Machine-learning estimates, not calculations

Sb(0001) on SiC(110) (zinc blende structure) by estimated r²SCAN+rVV10 (remark: this method failed its lab check) => interfacial cleavage energy 1.18 J/m^2
BaBiO3(111)/Rb2Te(110) junction by estimated r²SCAN+rVV10 => work of separation (WoS) 0.94 J/m^2